Estimates from a network trained on simulations for real and hypothetical materials.

[ML-r2SCAN] Sc2PdPtSb2 in Pm, (001) surface, from the bulk band edges: E_vac − E_CBM = 3.48 eV
[ML-HSE06] PuIn5O12 in R-3m, (01-12) surface plane, from the bulk band edges: E_vac − E_CBM = 5.34 eV
[ML-r2SCAN] Bi6MoO12 in R-3, (2-1-16) surface, from the bulk band edges: E_vac − E_CBM = 3.39 eV
[ML-r²SCAN+rVV10] SrMnBiF in P4/nmm, (103) surface plane, from the bulk band edges: E_vac − E_CBM = 2.70 eV
[ML-r²SCAN+U] Sm4Ti2RuO12 in P-1, (01-2) surface, from the bulk band edges (remark: 4f levels left out): E_vac − E_CBM = 4.34 eV
[ML-r2SCAN] Cr2(NO3)(OH)3 in P-62m, (20-21) surface, from the bulk band edges: E_vac − E_CBM = 4.95 eV
[ML-r²SCAN+rVV10] Ba2Sr2CaMgSb4 in C2/m, (111) surface plane, from the bulk band edges: E_vac − E_CBM = 2.56 eV
[ML-r2SCAN] RaCaSn2O6 in Pmn2_1, (010) surface plane, from the bulk band edges: E_vac − E_CBM = 3.83 eV